Estimated by a model fitted to DFT

| crystal | case | method | binding energy (positive if they attract) (between neutral defects) [eV] |
|---|---|---|---|
| monoclinic HfO2 | Ni at a site normally held by Hf next to Mo occupying one Hf site | ML-HSE06 | 3.71 |